Ba3YB9O18 (space group P63/m) by ML-r²SCAN → estimated minimum direct band gap 6.17 eV